BaPd4Se (Amm2) by ML-r2SCAN -> Fermi velocity v_F (rms) 3.17 ×10⁵ m/s
Zn2Au3Ti (P63/mmc) by ML-r2SCAN -> Fermi velocity v_F (rms) 4.25 ×10⁵ m/s
In2YGa (Amm2) by ML-r2SCAN -> Fermi velocity v_F (rms) 7.59 ×10⁵ m/s
Pd9Ni9Zn2Sc4 (P-3) by ML-r2SCAN -> Fermi velocity v_F (rms) 2.65 ×10⁵ m/s